These calculated values have been blurred a little, so none is exact.

In the approximate HSE06 + SOC description of substitutional C on Si site 3 (1 Ti and 4 Si neighbors) in layer 2 of the a-Ti0.62Si0.38/Si interface (sample 1), the change in n-type Schottky barrier height is 0.15 eV.
The approximate r²SCAN (VASP, relaxed) number for the change in n-type Schottky barrier height of Sn_Si at the a-Ti0.33(Si,Ge)0.67/Si0.5Ge0.5 interface (sample 3, plane 4, site 2, coordinated by 4 Si) is -0.1 eV.
The approximate HSE06 + SOC data give the change in n-type Schottky barrier height for substitutional P on Ge site 1 of plane 3, with 4 Ge nearest neighbors, in sample 2 of an amorphous Ti0.50Ge0.50 contact to Ge as -0.21 eV.
Estimated change in n-type Schottky barrier height for an amorphous Ti0.62Si0.38 contact on Si (sample 2) with Sb in place of the Si atom at site 8 in the film (adjacent to 8 Ti and 1 Si) (approximate r²SCAN (VASP, relaxed, spin orbit: False)): 0.0 eV.
Approximate r²SCAN (VASP, relaxed, spin orbit: False) predicts the change in n-type Schottky barrier height for In for Si in plane 5 (site 1, with 4 Si as neighbours) at a contact of amorphous Mo0.33Si0.67 on Si, sample 4 to be about 0.35 eV.
Method: approximate HSE06 + SOC; property: change in n-type Schottky barrier height; structure: S for Si in plane 2 (site 1, with 4 Si as neighbours) at a contact of amorphous Ti0.50Si0.50 on Si, sample 19; value: about -0.25 eV.
Checked the approximate r²SCAN (VASP, relaxed) change in n-type Schottky barrier height for As substituting for Si in atomic plane 3 of the interface between amorphous Ti0.50(Si,Ge)0.50 and Si0.5Ge0.5 (site 2, coordinated by 2 Ge and 2 Si, sample 12) and got -0.8 eV.
Note that the approximate r²SCAN (VASP, unrelaxed, k points: 8, spin orbit: False) change in n-type Schottky barrier height for substitutional Sb on Si site 1 of plane 3, with 4 Si nearest neighbors, in sample 3 of an amorphous Ni0.50Si0.50 contact to Si is -0.90 eV.
The value we adopt for the approximate r²SCAN (Ansatz, on VASP's structure, k points: 3, spin orbit: False) change in n-type Schottky barrier height of Sb_Si on the film side of the a-Ti0.50(Si,Ge)0.50/Si0.5Ge0.5 contact (wide sample 4, site 22, neighbors: 7 Ti + 1 Ge + 1 Si) is about 0.04 eV.
The approximate r²SCAN (VASP, unrelaxed, k points: 2) functional places the change in n-type Schottky barrier height for substitutional P on Si site 2 (1 Ti and 4 Si neighbors) in layer 2 of the a-Ti0.50Si0.50/Si interface (sample 26) at about -0.08 eV.
Approximate r²SCAN (VASP, unrelaxed) change in n-type Schottky barrier height for substitutional Sb on Si site 2 (2 Ti and 2 Si neighbors) in layer 1 of the a-Ti0.50Si0.50/Si interface (sample 10): -0.22 eV.
Evaluating the change in n-type Schottky barrier height for an amorphous Ti0.50Si0.50 contact on Si (sample 1) with Sn in place of the Si atom at site 9 in the film (adjacent to 6 Ti and 3 Si) with approximate r²SCAN (VASP, relaxed, spin orbit: False) gives -0.2 eV.
The short answer is that the approximate r²SCAN (VASP, relaxed) change in n-type Schottky barrier height for the phosphorus impurity replacing the silicon atom at site 1 (surrounded by 2 Ti and 3 Si) in atomic plane 1 of sample 16 of an amorphous Ti0.50(Si,Ge)0.50 contact to Si0.5Ge0.5 is -0.1 eV.
